Machine-learning estimates, not calculations

Q: What does ML-predicted HSE give for Ca on Al's site next to interstitial Mn in wurtzite AlN [P63mc]?
A: The E_b (Fermi level at the conduction band minimum, energy released on pairing) is 0.35 eV.

Task: estimate the estimated HSE result for the complex formed by a Be substitutional on Al and a Cd substitutional on Al in alpha-Al2O3.
Answer: E_b (Be_Al[+1] + Cd_Al[0] -> (Be_Al-Cd_Al)[+1], energy released on pairing) 0.7 eV

Task: estimate the estimated HSE result for Ta on Si's site next to interstitial C in zinc-blende SiGe [F-43m] (an ordered alloy).
Answer: E_b (Ta_Si[+1] + C_i[0] -> (Ta_Si-C_i)[+1], energy released on pairing) 0.71 eV

Q: What does estimated HSE give for the complex formed by an I substitutional on N and a Mg substitutional on B in h-BN [P63/mmc, #194]?
A: The E_b (I_N[+2] + Mg_B[0] -> (I_N-Mg_B)[+2], energy released on pairing) is 2.32 eV.